Machine-learning estimates, not calculations

HfO2 (Pca21), Br on O's site next to F on O's site
functional: surrogate hybrid DFT (HSE06)
remark: shallow levels aren't counted
trap level E_t − E_v (+4/+2): 0.54 eV